{"compound": "GaTaO4", "space_group": "I41md", "system": "(112) surface", "method": "ML-RPBE", "adsorption energy of H by RPBE [eV]": 0.1}
{"compound": "orthorhombic Sn14Hf9Ba28Se3 (010) surface", "space_group": "Pmm2, orthorhombic", "method": "an ML model of the study of adsorption in HSE06 (starting from r²SCAN+rVV10's structures)", "adsorption energy of COOH by HSE06 [eV]": -1.9}
{"compound": "triclinic NbTaZr6N8 (1-10) surface", "space_group": "P-1, triclinic", "method": "an ML model of the study of adsorption in HSE06+D4 (starting from r²SCAN's structures)", "adsorption energy of O by HSE06+D4 [eV]": -1.5}
{"compound": "HfPdAgAl", "space_group": "F-43m", "system": "(110) surface", "method": "an ML model of the study of adsorption in HSE06 (starting from r²SCAN's structures)", "adsorption energy of OH by HSE06 [eV]": -1.9}